Estimates for ideal, clean interfaces

- V-ended V2AlC (0001) with a Pd (111) overlayer: ML-r2SCAN+rVV10 (remark: this method has passed no lab check, and failed one on pairs that react) work of separation (WoS) 5.37 J m⁻²